crystal  symmetry  method  estimated E_gap [eV]
Mg2MnMoN4  I4/mmm  ML-r2SCAN meta-GGA  0.00